ML estimates:

Compound; Symmetry; Case; Functional; Result
triclinic CuAs₂O₈; P1, #1; -; ML-HSE06 hybrid DFT; electronic permittivity 3.46
Cs2IN3; Cmcm; at 300 K; ML-r²SCAN+rVV10; isotopically pure lattice thermal conductivity 0.89 W/(m K)